Predictions of a model fitted to DFT for real and hypothetical materials

ML-r²SCAN+rVV10 gives PbN2Br2 (C2/m, No. 12) a formation energy from the elements of -0.62 eV per atom. ML-r²SCAN gives amorphous Zr0.37Sb0.25S0.38 (remark: a learned potential made the glass) a static k value of 25.9. ML-r²SCAN gives the (001) surface of Na2In3Ge (Cm) an E_vac − E_F of 3.26 eV. ML-r²SCAN+rVV10 gives Sc2CaBa2Te2Se4 (P42_12, No. 90) an elastic shear modulus of 26.3 GPa.